MnAl2GaCu2Ge2 (space group P-43m, #215) by ML-DFT-r2SCAN → magnetic energy difference ΔE = E_other − EFM (lowest-energy other order) -15 meV per magnetic atom
Fe4Si3 (space group Pnma, #62) by ML-DFT-r2SCAN → magnetic energy difference ΔE = E_other − EFM (lowest-energy other order) 1 meV per magnetic atom